# Predictions of a model fitted to DFT (not simulated directly)

Calculations on Rh$_{6}$Cd$_{2}$ZnSe$_{12}$ (space group Cc, No. 9) with ML-r²SCAN + spin-orbit coupling yield a conduction-band spin-splitting constant α of 0.0845 eV Å.